According to ML-r2SCAN meta-GGA, (B,Te)O<sub>x</sub>-inserted amorphous SiO<sub>2</sub>/HfO<sub>2</sub> (inserted cations: 75% B, 25% Te) (remark: a learned potential made the glass; this method failed a lab check; the HfO2 is largely crystalline) has a threshold voltage shift of -0.567 V.

At the ML-r2SCAN meta-GGA level, (Cs,Dy)O<sub>x</sub>-inserted amorphous SiO<sub>2</sub>/HfO<sub>2</sub> (inserted cations: 75% Cs, 25% Dy) (remark: a learned potential made the glass; this method failed a lab check; the HfO2 is largely crystalline) shows a threshold voltage shift of -1.769 V.

At the ML-r2SCAN meta-GGA level, (C,Ho)O<sub>x</sub>-inserted amorphous SiO<sub>2</sub>/HfO<sub>2</sub> (inserted cations: 50% C, 50% Ho) (remark: a learned potential made the glass; this method failed a lab check; the HfO2 is largely crystalline) shows a threshold voltage shift of -0.381 V.

According to ML-r2SCAN meta-GGA, (Nd,In)O<sub>x</sub>-inserted amorphous SiO<sub>2</sub>/HfO<sub>2</sub> (inserted cations: 50% Nd, 50% In) (remark: a learned potential made the glass; this method failed a lab check; the HfO2 is largely crystalline) has a threshold voltage shift of -0.383 V.

According to ML-r2SCAN meta-GGA, (Li,Pa)O<sub>x</sub>-inserted amorphous SiO<sub>2</sub>/HfO<sub>2</sub> (inserted cations: 50% Li, 50% Pa) (remark: a learned potential made the glass; this method failed a lab check; the HfO2 is largely crystalline) has a threshold voltage shift of -0.590 V.

At the ML-r2SCAN meta-GGA level, (Ta,In)O<sub>x</sub>-inserted amorphous SiO<sub>2</sub>/HfO<sub>2</sub> (inserted cations: 75% Ta, 25% In) (remark: a learned potential made the glass; this method failed a lab check; the HfO2 is largely crystalline) shows a threshold voltage shift of -0.159 V.

According to ML-r2SCAN meta-GGA, (Ge,Tc)O<sub>x</sub>-inserted amorphous SiO<sub>2</sub>/HfO<sub>2</sub> (inserted cations: 50% Ge, 50% Tc) (remark: a learned potential made the glass; this method failed a lab check; the HfO2 is largely crystalline) has a threshold voltage shift of -0.176 V.

According to ML-r2SCAN meta-GGA, (Gd,Sm)O<sub>x</sub>-inserted amorphous SiO<sub>2</sub>/HfO<sub>2</sub> (inserted cations: 75% Gd, 25% Sm) (remark: a learned potential made the glass; this method failed a lab check; the HfO2 is largely crystalline) has a threshold voltage shift of -0.461 V.

According to ML-r2SCAN meta-GGA, amorphous SiO2/HfO2 with an oxide layer of 75% La and 25% Ta (remark: a learned potential made the glass; this method failed a lab check; the HfO2 is largely crystalline) has a threshold voltage shift of -0.501 V.

At the ML-r2SCAN meta-GGA level, (Y,Zr)O<sub>x</sub>-inserted amorphous SiO<sub>2</sub>/HfO<sub>2</sub> (inserted cations: 75% Y, 25% Zr) (remark: a learned potential made the glass; this method failed a lab check; the HfO2 is largely crystalline) shows a threshold voltage shift of -0.307 V.

At the ML-r2SCAN meta-GGA level, amorphous SiO2/HfO2 with an oxide layer of 50% Ba and 50% Yb (remark: a learned potential made the glass; this method failed a lab check; the HfO2 is largely crystalline) shows a threshold voltage shift of -0.917 V.

According to ML-r2SCAN meta-GGA, amorphous SiO2/HfO2 with an oxide layer of 75% Mg and 25% Be (remark: a learned potential made the glass; this method failed a lab check; the HfO2 is largely crystalline) has a threshold voltage shift of -0.259 V.

At the ML-r2SCAN meta-GGA level, (Tb,B)O<sub>x</sub>-inserted amorphous SiO<sub>2</sub>/HfO<sub>2</sub> (inserted cations: 75% Tb, 25% B) (remark: a learned potential made the glass; this method failed a lab check; the HfO2 is largely crystalline) shows a threshold voltage shift of -0.330 V.

According to ML-r2SCAN meta-GGA, (Tb,V)O<sub>x</sub>-inserted amorphous SiO<sub>2</sub>/HfO<sub>2</sub> at a cation dose of 3.6×10¹⁴ cm⁻² (50% Tb, 50% V) (remark: a learned potential made the glass; this method failed a lab check; the HfO2 is largely crystalline) has a threshold voltage shift of -0.234 V.

According to ML-r2SCAN meta-GGA, (Be,Hg)O<sub>x</sub>-inserted amorphous SiO<sub>2</sub>/HfO<sub>2</sub> (inserted cations: 75% Be, 25% Hg) (remark: a learned potential made the glass; this method failed a lab check; the HfO2 is largely crystalline) has a threshold voltage shift of -0.323 V.

At the ML-r2SCAN meta-GGA level, (Tb,Sc)O<sub>x</sub>-inserted amorphous SiO<sub>2</sub>/HfO<sub>2</sub> (inserted cations: 75% Tb, 25% Sc) (remark: a learned potential made the glass; this method failed a lab check; the HfO2 is largely crystalline) shows a threshold voltage shift of -0.359 V.